Calculated results with some random noise added

GaN (gallium mononitride), manganese at the gallium position neighboring indium at the gallium position by approximate DFT-HSE06 -> (+1/0) charge transition level above the VBM 0.9 eV
HfO$_{2}$ (hafnium(IV) oxide) in #29, carbon at the oxygen position neighboring carbon at the oxygen position by approximate DFT-HSE06 (remark: a level of C_O–C_O may be missing) -> (+2/+1) charge transition level above the VBM 3.94 eV